A fitted model's guesses for materials that may not exist (not calculations).

With ML-r²SCAN, we obtain for La₂ScGaO₆ [#14] (at 300 K) an isotopically pure lattice thermal conductivity of 4.5 W/(m K).

With ML-r2SCAN+U+rVV10, we obtain for CsFeH₂F₆ [#15] a hole effective mass of 20.5 m0.

Calculations on a neutral W-site vacancy in orthorhombic BWO [#29] (W-rich) with ML-r²SCAN yield a formation enthalpy of 13.21 eV.

Calculations on amorphous germanium-antimony-sulfur (21 at.% Ge, 14 at.% Sb and 65 at.% S) with an ML model of a learned potential yield a mass density of 3.01 g/cm³.

Calculations on MnPd₂ [#58] with ML-r2SCAN, from the Fermi surface yield a mean free-carrier plasma frequency ω_pl of 3.80 eV.

Calculations on a neutral Ag-site vacancy in Ag₃PTe₄ [#31] (Ag-rich) with ML-r²SCAN yield a formation enthalpy of 0.20 eV.

Calculations on In0.25Al0.75As0.4375Sb0.5625/Hg0.4375Mg0.5625S0.1875Se0.8125 on InP(001) with ML-HSE06+SOC (remark: this method failed a lab check) yield a conduction band offset (Hg₀.₄₃₇₅Mg₀.₅₆₂₅S₀.₁₈₇₅Se₀.₈₁₂₅ relative to In₀.₂₅Al₀.₇₅As₀.₄₃₇₅Sb₀.₅₆₂₅) of -1.03 eV.

Calculations on amorphous Ca-W-Si-O (cation ratio Ca:W:Si = 49:30:21) with ML-r2SCAN+rVV10 (remark: a learned potential made the glass) yield a ΔE_f of -2.92 eV/atom.

With ML-r2SCAN+rVV10, we obtain for Lu3Ge2Sb5Se14 [P21/c] (remark: without LO-TO splitting) a highest phonon wavenumber at q = 0 (without LO–TO splitting) of 237 cm^-1.

With ML-r²SCAN, we obtain for TaPt₅Mg₂ [#139] an intraband plasma frequency of 3.55 eV.

With ML-r2SCAN+rVV10 with HSE06 band edges, we obtain for Pbca PdSe2(001) on Pmn21 Cu2HgSiS4(010) a valence band offset (PdSe₂ relative to Cu₂HgSiS₄) of 0.69 eV.

Calculations on a neutral Pt-site vacancy in PtPO [#198] (Pt-rich) with ML-r²SCAN yield a formation enthalpy of 0.34 eV.

Calculations on Zr₂Co on top of AlGaN₂(101̄0) with ML-r2SCAN with HSE06 band edges (remark: this method failed a lab check) yield a barrier height Φ_Bn of 1.61 eV.

Calculations on Tl₂SiTe₃ [#14] with ML-r2SCAN+rVV10 yield an estimated VBM–CBM gap of 0.97 eV.

With ML-r²SCAN, we obtain for Li₈Ti₈ZnCrAs₂ [#160] an intraband plasma frequency of 1.87 eV.

Calculations on Na2SiO3 [Pnn2] with ML-DD-r2SCANH with spin-orbit coupling yield an estimated VBM–CBM gap of 8.53 eV.

With ML-r²SCAN, we obtain for Ta₅Si₃ on top of N-terminated diamond(110) an interface energy of 5.07 J/m2.

Calculations on an In-on-Li antisite in Li₅InO₄ [#59] with ML-r2SCAN with HSE06 band edges (remark: further charges may be stable) yield an acceptor ionization energy (0/−) of 4.34 eV.

With ML-GW (G0W0@HSE06), we obtain for NiMnZnO₄ [#74] an estimated VBM–CBM gap of 2.42 eV.

With ML-r²SCAN, we obtain for VCo₃SiB₃ (001) [#6] a r²SCAN adsorption energy of H of -0.53 eV.

Calculations on Cs₃KHf₂O₆ (100) [#26] with ML-r²SCAN yield a γ_surf of 0.37 J/m2.

Calculations on the Hf₂S(101̄0)/Cu(110) interface, fit 4 with ML-r2SCAN+rVV10 (remark: this method failed a lab check) yield an ideal work of separation of 2.69 J/m2.

With ML-r2SCAN+rVV10 with HSE06 band edges, we obtain for P6/mmm HfB2(11-20) on R-3m Bi2Te3(0001) (remark: this method failed a lab check) a barrier height Φ_Bn of -0.63 eV.

With ML-r²SCAN, we obtain for the (100) surface of CrHf15O32 [P-42m] (from the bulk band edges) an IP of 5.31 eV.